Machine-learning estimates, not calculations

formula & theory & work of separation per unit area [J/m^2] \\
\hline
hexagonal AuSn(10-11) with a hexagonal NbN(10-10) overlayer & estimated r2SCAN+rVV10 & 1.27 \\
Fm-3m Ag(111) on Pmmn Ag3Sn(021) & estimated r2SCAN+rVV10 & 1.99 \\